# A fitted model's guesses for known or invented materials

We ran ML-r2SCAN+rVV10 shifted to the HSE06 gap on Cs2La2ZrS6 [C2/m] and found that its direct optical absorption onset E_onset at 1 μm⁻¹ is 3.38 eV.
When the barium lanthanum bismuth oxide Ba10LaBi9O30 [P-1] is calculated with ML-DFT-HSE06, the predicted SOC-corrected band gap is 0.79 eV.